Approximate values from a learned model for materials that may not exist:

We ran ML-r2SCAN on GaGe3 (F-43m) and found that its energy of formation is 0.12 eV per atom.